Surrogate-model predictions for materials that may not exist.

## Bi2RuO5 [R-3m]
ML-r2SCAN+rVV10 results
predicted band gap: 0.00 eV

## melt-quenched amorphous Sb-Ga-Ge-S (24 at.% Ga, 23 at.% Ge and 16 at.% S, balance Sb)
ML-r2SCAN+D3 results
remark: a learned potential made the glass
formation energy: -0.15 eV/atom

## (0 1 0)-oriented Sr2InGaO5 surface [Pnma]
ML-r²SCAN results
surface energy: 1.18 J/m2

## GaSb/Ge on InAs(001)
ML-HSE06 + SOC results
remark: this method failed a lab check
electron barrier from the first layer into the second: -0.73 eV